Estimates, from a fitted model

# ML-estimated fundamental gap [electron-volts]
thallium chromium sulfide (Tl₃CrS₄) = 1.3
Ca3CdH3Br5 = 4.6
ytterbium neodymium sulfide (YbNdS₃) = 1.8
potassium magnesium vanadium oxide (K₂MgV₄O₁₂) = 2.7
calcium barium tantalum oxide (Ca₀.₁₈₈Ba₁.₆₉₂Ta₁₅O₃₂) = 0.30
zinc cadmium selenide (Zn₀.₉₅Cd₀.₀₅Se) [P6₃/mmc, no. 194] = 2.6
NaYGeSe₄ = 2.2
Si₂.₂Ge₀.₈N₄ = 4.8
barium beryllium cadmium arsenide (Ba₂Be₀.₇Cd₀.₃As₂) = 1.1
aluminum gallium sulfide (Al₆.₉₂Ga₀.₀₈S₁₀) = 3.8
As2CoF12 = 5.0
holmium cadmium telluride (Ho₂CdTe₄) = 1.2
NaK2SiCl6 = 4.9
yttrium mercury zinc sulfide (Y₂Hg₀.₄Zn₀.₆S₄) = 2.3
BaLa₃AsS₅Cl₄ = 3.0
manganese nickel bismuth sulfide (MnNiBi₂S₆) = 0.77
Ca2ZnCl2O2 = 4.2
SIrP = 1.7
NaSb2C3S10 = 2.5
Bi₀.₈Sc₁.₂Se₂.₇₃S₀.₂₇ = 0.68
Mg0.99Co0.01O = 6.3
MgS₀.₉Te₀.₁ = 4.4
indium gallium arsenide (In₀.₀₈Ga₀.₉₂As) = 1.3
cesium chloride (CsCl₃) [Pnma, no. 62] = 3.5
NaGd0.7Eu0.3O2 [R-3m] = 3.6
calcium holmium zinc sulfide (CaHo₂ZnS₅) [I4/mcm, no. 140] = 2.7
ZnS0.35Se0.65 [Cmc21] = 2.9
TlSr₂(OH)₇ = 3.8
Ce₆S₄N₃Cl = 1.7
potassium zirconium iron oxide (KZr₂FeO₆) = 2.4
Na₆Eu₃HSe₇ = 2.0
Si₀.₄₃Sn₀.₅₇S = 1.7